Calculated results with some random noise added

When a vanadium-for-Si substitution neighboring a B-for-C substitution in 4H-SiC is calculated with approximate HSE06 (remark: at or just beyond a band edge in HSE06), the transition level above valence band (+1/0) is -0.72 eV.